# A fitted model's guesses for real and hypothetical materials (not simulated directly)

Calculations on amorphous Fe69P20Ti8Mo3 with ML-r2SCAN meta-GGA (remark: a learned potential made the glass; the modulus is about 15% above a fully relaxed glass's) yield a Young's modulus (Y) of 147 GPa.

Calculations on Sc2Nb9AsO18 (P4212) with ML-r2SCANh (remark: without LO-TO splitting) yield a highest phonon wavenumber at q = 0 (without LO–TO splitting) of 768 1/cm.

With ML-r2SCAN+rVV10 with HSE06 band edges, we obtain for Bi(0001) on ZrO2(111) (baddeleyite structure) an Ec − EF at the interface of 1.42 eV.

With ML-r2SCAN meta-GGA, we obtain for a dilute Zr solute in palladium (Pd) an E_sol relative to the pure solute element of -3.67 eV.

Calculations on amorphous Si79La13Zr8 oxynitride with 50% N with ML-r2SCAN+rVV10 (remark: a learned potential made the glass) yield a Young's modulus (Y) of 136 GPa.

With ML-r2SCAN+rVV10 with HSE06 band edges, we obtain for Nb(110) on SnO2(110) (rutile structure) an Ec − EF at the interface of -0.49 eV.

With an ML model of a dielectric-dependent hybrid with spin–orbit coupling, we obtain for the SrHfO3/BaSnxGe1−xO3 (x = 0.75) interface, (001) orientation, at the in-plane lattice constant of PrScO3 (remark: this method failed a lab check) an electron barrier from the first layer into the second layer of -3.64 eV.

Calculations on Zn3HgTe4 (P-43m) with ML-r2SCAN0 yield a static dielectric constant of 11.7.

Calculations on the orthorhombic BeSiN2(010)/cubic GaAs(110) interface with ML-r2SCAN+rVV10 with HSE06 band edges yield a hole barrier from the film into the substrate of -2.43 eV.

With ML-r2SCAN meta-GGA, we obtain for a neutral N vacancy in CdAlON (Pca21) (N-rich) a formation energy E_f of 2.92 eV.

Calculations on CoOF (Pmn21) with ML-r2SCAN+U yield a shear modulus of 77 GPa.

Calculations on CoSi2Te2Ir (Pnnm) with ML-HSE06 hybrid DFT yield a predicted band-gap energy of 0.72 eV.

With ML-r2SCAN+rVV10, we obtain for Mo(110) on Li2CO3(001) (zabuyelite type) (remark: this method failed a lab check) a work of separation W_sep of 0.49 J m⁻².

With an ML model of the study of a defect (r2SCAN+rVV10, against HSE06's band edges), we obtain for H(i) in Ag2InGaTe2Se2 (C2) (remark: further charges may be stable) a defect formation energy for a midgap Fermi level, minimized over the allowed atomic chemical potentials of 1.46 eV.

Calculations on MgZn3S4 (P-4m2) with ML-r2SCAN meta-GGA yield a shear modulus of 30.6 GPa.

Calculations on La2CuScO6 (P21/c) with ML-r2SCAN+U and PBEsol+U yield a static dielectric constant of 28.0.

With ML-r2SCAN and r2SCAN+rVV10, we obtain for HgCd3Te4 (P-4m2) a static dielectric constant of 13.2.

With ML-r2SCAN meta-GGA, we obtain for MgSc5ZnN2 (Pnma) a Drude plasma frequency of 1.84 eV.

Calculations on the cubic CsPbF3(110)/trigonal AgScSe2(10-14) interface with ML-r2SCAN+rVV10 with HSE06 band edges yield a hole barrier from the film into the substrate of -1.19 eV.

With ML-r2SCAN meta-GGA, we obtain for Ta3Mo in contact with a-ZrO2, with 7 O/nm² at the interface (remark: a learned potential made the glass; this method failed a lab check) a metal gate effective work function of 4.01 eV.

Calculations on (Dy,Te)Ox-inserted amorphous SiO2/HfO2 (inserted cations: 50% Dy, 50% Te) with ML-r2SCAN meta-GGA (remark: a learned potential made the glass; this method failed a lab check; the HfO2 is largely crystalline) yield a threshold voltage shift of -0.483 V.

With ML-r2SCAN meta-GGA, we obtain for Ge in W at 750 K a ΔG_seg at grain boundaries of -1.49 eV.

Calculations on ZnVOF5 (I4mm) with ML-r2SCAN+rVV10 yield a formation energy of -2.75 eV per atom.

With ML-r2SCAN+rVV10 with HSE06 band edges, we obtain for P vacancy in GaP3N6 (P212121) (remark: further charges may be stable) a (−1/0) acceptor level above the valence band of 2.37 eV.

Calculations on Nb2Fe2Ni9Au (Cmmm) with ML-r2SCAN meta-GGA yield a predicted band-gap energy of 0.00 eV.

With ML-r2SCAN meta-GGA, we obtain for Ti5Ga6Cu (Immm) a bulk modulus of 126 GPa.

Calculations on Ba6SeS5 (Cm) with ML-r2SCAN+rVV10 yield a hole effective mass of 1.02 m0.

Calculations on Mg4Fe4Ni4Ir3Ru (F-43m) with ML-r2SCAN meta-GGA yield a formation energy of -0.18 eV per atom.

With ML-r2SCAN+rVV10, we obtain for Pd6SnBi2 (Pnma) a predicted band-gap energy of 0.00 eV.

Calculations on TaAg2 (100) (Immm) with ML-r2SCAN meta-GGA yield a surface energy σ of 1.71 J m⁻².

With an ML model of the study of adsorption in HSE06 (starting from r2SCAN's structures), we obtain for the (011) surface of ZnFeIr (Imma) an E_ads of CO (HSE06) of -2.12 eV.

With ML-HSE06 hybrid DFT, we obtain for Ge(Cu) in Cu2BeGeS4 (I-42m) (remark: further charges may be stable) a (0/+1) donor level above the valence band of 1.26 eV.